NiO2 in #164, Cl substituting for O (Cl_O) by ML-HSE06 (remark: further charges may be stable) → (+/0) defect level above the top of the valence band 1.34 eV
In2O3 in #206, Ni substituting for In (Ni_In) by an ML model of the study of a defect (r²SCAN, against HSE06's band edges) (remark: further charges may be stable) → defect formation energy at mid-gap under the most favorable growth conditions 1.00 eV
Ag14As7Li7O30Te(110) slab in #112, from the bulk band edges by ML-HSE06 → VBM depth below vacuum 6.25 eV
GaOs3V2 in #123, neutral vacancy on the Ga sublattice (v_Ga), Ga-rich chemical potentials by ML-r2SCAN → ΔEf 1.77 eV
β-(Al0.25Ga0.75)2O3/β-(Al0.625Ga0.375)2O3 heterojunction on a (−201) β-Al0.25In0.25Ga1.5O3 substrate by an ML model of a dielectric-dependent hybrid + spin-orbit coupling (remark: this method failed a lab check) → band offset VBM(β-Al0.5Ga1.5O3) − VBM(β-Al1.25Ga0.75O3) 0.25 eV
2L-LaAgP2Se6 by ML-r²SCAN+rVV10 (remark: this method failed a lab check) → work of adhesion (Wad) 0.261 J/m²
Co9YZr2 in #123 by ML-r2SCAN → shear modulus 50 GPa
H18Ir3Li3Mg2Zn in #33, T/K = 300 by ML-r2SCAN → lattice thermal conductivity κ_pure of isotopically pure material 1.58 W m-1 K-1
Te63Se21As16 glass by ML-r²SCAN+rVV10 (remark: a learned potential made the glass) → energy of formation ΔEf 0.10 eV/atom
ErZn12/CdTe(110) metal-semiconductor junction by ML-r²SCAN with HSE06 band edges (remark: this method failed a lab check; 4f levels left out) → n-type SBH 0.16 eV
CuZn(110)/rhombohedral perovskite-structured LaAlO3(10−14) by ML-r²SCAN+rVV10 with HSE06 band edges → n-type SBH 1.58 eV
amorphous Ge41Ag12Te47 by ML-r²SCAN+rVV10 (remark: a learned potential made the glass) → Young's modulus 33.5 GPa